Properties predicted by machine learning for possibly hypothetical materials:

- rhombohedral ordered MgBr0.5Cl1.5 [R-3m, no. 166], H interstitial (H_i): ML-r2SCAN+rVV10 with HSE06 band edges (remark: further charges may be stable) charge-state transition level (+1/0) referenced to the VBM 3.6 eV
- trigonal K2InGaO4 [P-3m1, no. 164], substitutional Ba impurity at the K site (Ba_K): ML-r2SCAN with HSE06 band edges (remark: further charges may be stable) charge-state transition level (+1/0) referenced to the VBM 3.8 eV
- monoclinic Ga4TiO8 [C2/m, no. 12], substitutional Cr impurity at the Ga site (Cr_Ga): ML-HSE06 (remark: further charges may be stable) charge-state transition level (+1/0) referenced to the VBM 1.6 eV
- tetragonal AgCd2GaS4 [I-42m, no. 121], substitutional I impurity at the S site (I_S): ML-HSE06 (remark: further charges may be stable) charge-state transition level (+1/0) referenced to the VBM 2.1 eV